Estimated by a model fitted to DFT

crystal, system, theory, result
monoclinic Ga2O3, Al at a Ga site next to interstitial Cl, estimated HSE06, binding energy of the complex formed via Al_Ga(0) + Cl_i(-1) → Al_Ga–Cl_i(-1) 0.24 eV
rutile SnO2, nearest-neighbor pair of Ge replacing a Sn atom and substitutional C on the Sn sublattice, surrogate HSE06, binding energy (positive if they attract) (C_Sn(+1) + Ge_Sn(0) → C_Sn–Ge_Sn(+1)) 0.55 eV